{"formula": "tetragonal Hf₃Si₂(100) covered by cubic YbHg(110)", "xc": "ML-r2SCAN+rVV10", "remark": "this method failed a lab check", "work of separation W_sep [J m-2]": 2.4}